# Predictions of a model fitted to DFT for materials that may not exist

In0.0625Al0.25Ga0.6875As0.125P0.875/GaP on GaP(001); ML-HSE06 + spin-orbit coupling (remark: this method failed a lab check); valence band lineup (first layer measured from the second layer): 0.01 eV